{"formula": "Ca6In6Si3GePd2", "sg": "P-62m, no. 189", "case": "paired Pd-on-In and In-on-Pd antisites, charge: 0", "xc": "ML-r²SCAN", "energy required to interchange two atoms on nearby lattice sites [eV]": 0.82}
{"formula": "Ta (110)/GaSe monolayer", "xc": "ML-r2SCAN+rVV10 with HSE06 band edges", "remark": "this method failed a lab check", "Ec − EF at the interface [eV]": 1.61}
{"formula": "Zn5Cu5Y2", "sg": "Imm2, no. 44", "xc": "ML-r²SCAN", "estimated E_gap [eV]": 0.00}
{"formula": "B4AsP3", "sg": "Pmn2_1, no. 31", "xc": "ML-r²SCAN", "ΔEf [eV atom⁻¹]": -0.34}